Neural-network predictions for possibly hypothetical materials (not first-principles results).

Crystal & Symmetry & Theory & Energy distance to the next-lowest conduction band with the same spin orientation [eV] \\
\hline
BaYbFe2Co4Ge2O13 & P2_1/c & ML-r²SCAN+U & 0.01 \\
GdYO2Br2 & P4mm & ML-r²SCAN+rVV10 & 0.02 \\
Sn3Mn4Ra3O12Se & P-43n & ML-r²SCAN+U & 1.59 \\
Rb2K3RuO6 & C2/m & ML-r²SCAN & 0.06 \\
C10H10N8Ni & P-1 & ML-r²SCAN+rVV10 & 0.08 \\
potassium manganese tin oxide (KMnSn3O8) & Cm & ML-r²SCAN+U & 1.54 \\
C7H4EuO5P & Pna21 & ML-r²SCAN+rVV10 & 0.00 \\
mercury cobalt osmium oxide (HgCoOsO6) & P312 & ML-r²SCAN+U & 0.14 \\
potassium scandium neptunium sulfide (K3Sc3NpS8) & R-3m & ML-r²SCAN+rVV10 & 0.02 \\
Rb3EuV2O8 & P21/m & ML-r²SCAN & 0.07 \\
sodium cerium iodide (NaCeI6) & C2/m & ML-r²SCAN+rVV10 & 0.02 \\
bismuth iron indium oxide (Bi2Fe2In2O9) & Pbam & ML-r²SCAN+U & 0.01 \\